tin(100)/tin selenide monolayer | ML-r2SCAN+rVV10 | rigid work of separation: 0.6 J m⁻²
monolayer PdSe2 on HfN(100) | ML-r2SCAN+rVV10 | rigid work of separation: 3.7 J m⁻²
chromium(110)/tin diselenide monolayer | ML-r2SCAN+rVV10 | rigid work of separation: 6.4 J m⁻²
palladium(110)/tin selenide monolayer | ML-r2SCAN+rVV10 | rigid work of separation: 3.1 J m⁻²
nickel(100)/germanium selenide monolayer | ML-r2SCAN+rVV10 | rigid work of separation: 3.5 J m⁻²
indium(001)/hafnium diselenide monolayer | ML-r2SCAN+rVV10 | rigid work of separation: 0.4 J m⁻²
iridium ditelluride/platinum ditelluride monolayer | ML-r2SCAN+rVV10 | rigid work of separation: 0.5 J m⁻²
aluminum(110)/α-In2Se3 monolayer (octahedral indium down) | ML-r2SCAN+rVV10 | rigid work of separation: 1.7 J m⁻²
zirconium ditelluride/gallium(II) sulfide monolayer | ML-r2SCAN+rVV10 | rigid work of separation: 0.2 J m⁻²
monolayer Sb2Te3 on TaN(110) | ML-r2SCAN+rVV10 | rigid work of separation: 3.0 J m⁻²
monolayer PdSe2 on Co(10-10) | ML-r2SCAN+rVV10 | rigid work of separation: 3.6 J m⁻²
chromium(110)/tungsten disulfide monolayer | ML-r2SCAN+rVV10 | rigid work of separation: 1.7 J m⁻²
ruthenium(0001)/palladium diselenide monolayer | ML-r2SCAN+rVV10 | rigid work of separation: 3.4 J m⁻²
monolayer MoTe2 on Pb(111) | ML-r2SCAN+rVV10 | rigid work of separation: 0.4 J m⁻²
cobalt disilicide (111)/WSSe monolayer (Se side down) | ML-r2SCAN+rVV10 | rigid work of separation: 0.4 J m⁻²
vanadium nitride (100)/arsenene monolayer | ML-r2SCAN+rVV10 | rigid work of separation: 0.7 J m⁻²
monolayer InSe on Pt(111) | ML-r2SCAN+rVV10 | rigid work of separation: 0.9 J m⁻²
monolayer antimonene on Sn(100) | ML-r2SCAN+rVV10 | rigid work of separation: 0.4 J m⁻²
silver(110)/molybdenum ditelluride monolayer | ML-r2SCAN+rVV10 | rigid work of separation: 0.8 J m⁻²
PtTe/WSSe monolayer (S side down) | ML-r2SCAN+rVV10 | rigid work of separation: 0.3 J m⁻²
scandium(0001)/α-In2Se3 monolayer (tetrahedral indium down) | ML-r2SCAN+rVV10 | rigid work of separation: 6.2 J m⁻²
1T-TaS2/platinum disulfide monolayer | ML-r2SCAN+rVV10 | rigid work of separation: 0.3 J m⁻²
AuIn2(111)/gallium(II) sulfide monolayer | ML-r2SCAN+rVV10 | rigid work of separation: 0.3 J m⁻²
nickel disilicide (111)/bismuth oxyiodide monolayer | ML-r2SCAN+rVV10 | rigid work of separation: 0.3 J m⁻²